| Formula | Space group | Functional | Interband imaginary permittivity ε″ at 1 eV |
|---|---|---|---|
| NbV5MoPd5 | P-4m2 | ML-r2SCAN meta-GGA | 55 |
| Ba2In2Si3Pd12Ru3 | C2/m | ML-r2SCAN meta-GGA | 37 |
| YTiAu | P4/nmm | ML-r2SCAN meta-GGA | 26 |
| MnP-type VS | - | ML-r2SCAN meta-GGA | 25 |